Be3SiSe5 (space group C222_1) by ML-r2SCAN+rVV10 -> shear modulus 44 GPa
Ho3AlN (space group Pm-3m) by ML-r2SCAN -> shear modulus 78 GPa
ZnPt4Ni3 (space group P4/mmm) by ML-PBEsol -> shear modulus 93 GPa
Pd2La3 (space group R-3) by ML-PBEsol -> shear modulus 10 GPa
MoNb2S6 (space group C2/m) by ML-r2SCAN+rVV10 -> shear modulus 28 GPa
La3Y3Nb6Cu2P3 (space group P4/mbm) by ML-r2SCAN -> shear modulus 42 GPa
Hf8NiAs4Te8 (space group Ima2) by ML-r2SCAN -> shear modulus 39 GPa
WMgO3 (space group R-3) by ML-r2SCAN -> shear modulus 78 GPa
HfFeMnN3 (space group Pm) by ML-r2SCAN -> shear modulus 76 GPa
AlBa2S4 (space group P2_1/m) by ML-r2SCAN+rVV10 -> shear modulus 20 GPa
PtZnRhCr (space group P4/m) by ML-r2SCAN -> shear modulus 86 GPa
TiSrTeO6 (space group P2_1/c) by ML-r2SCAN -> shear modulus 49 GPa